Estimates, from a fitted model

ML-estimated thermal conductivity [W/mK]:
Lu2Ru4O11 = 5.5
Hg₃S₂FBr = 0.382
Sn₂MnO₅ = 7.1
Sc₃AuCl₈O₁₇ = 2.07
TiCoTe = 6.0
LiAgCu = 126
Li₀.₉₈Mn₀.₀₂F (Fm3̄m) = 8.4
Sr₃Ta₀.₁₅Fe₀.₈₅MoO₇ = 1.63